These notes report only estimates from a machine-learned model of what the named methods would give, not calculations or measurements. Some random noise has been added.

For the pair stabilization energy (energy saved by combining two neutral defects into a neutral complex) for the copper-on-W substitution as a nearest neighbour of one hydrogen atom in place of a host S atom in single-layer WS2, the surrogate HSE value is 1.58 eV.
Entry for indium on a host lattice site at the buried interface of TiAl-covered Si(110) (remark: an idealized interface): surrogate r²SCAN interfacial dopant segregation energy = about -1.1 eV.
The surrogate HSE binding energy of the complex (neutral defects, positive means attraction) for Bi on Si's site next to Mo on Si's site in diamond cubic Si (Fd-3m) is 1.6 eV.
Applied to an iron–manganese defect pair (Fe_Mg–Mn_i) in MgO, surrogate HSE gives the binding energy (positive if they attract) (between neutral defects) as 3.1 eV.
The short answer is that the surrogate HSE binding energy Eb (neutral pair from neutral constituents, isolated defects minus complex) for the H(O)–Ptᵢ pair in cubic Sc₂O₃ (#206) is 4.8 eV.
In the surrogate r²SCAN description of a single fluorine interstitial at an interface site in the Mo3Ge/Si(110) stack (remark: an idealized interface), the interface segregation energy (lowest-energy interface site minus semiconductor bulk site) is -1.4 eV.
Entry for the antimony-on-Si substitution in the interfacial region of a-Y0.9Hf0.1O1.55/SiGe3(001) (remark: an idealized interface; a learned potential made the glass): surrogate r²SCAN segregation energy = about -0.2 eV.
The predicted Eb (neutral defects, energy cost of separating the pair) for a defect pair of Li at an interstitial site and Mn substituting for Ca in fluorite CaF2, using surrogate HSE, is about 1.5 eV.
The interface segregation energy (lowest-energy interface site minus semiconductor bulk site) for sulfur at a site normally held by Si at the Ta5Si3/Si(111) interface (remark: an idealized interface), according to surrogate r²SCAN, is about -2.5 eV.
For the lithium interstitial added to the dopant-decorated vacancy Mg2V in Si (remark: all defects neutral), the surrogate HSE binding energy of the added interstitial is 1.11 eV.
[surrogate HSE] The binding energy (isolated defects minus complex) for neutral defects for Cr_i-H_C in 3C-silicon carbide is about 4.1 eV.
The binding energy (positive if they attract) (between neutral defects) that surrogate HSE assigns to a complex of an interstitial niobium atom and an interstitial vanadium atom in o-HfO<sub>2</sub> (Pca2<sub>1</sub>, no. 29) is about 1.3 eV.
